Machine-learning estimates for possibly hypothetical materials (not calculations).

ML-r²SCAN with HSE06 band edges run on CdBeSe2 [Pna21], F on Se's site, in the growth that favours it most (remark: further charges may be stable) finished: E_f(q = +1, E_F = E_VBM) = 0.21 eV
ML-r²SCAN+rVV10 shifted to the HSE06 gap run on Sr2Pu3S8 [C2/m] finished: refractive index n_c at 589 nm = 2.71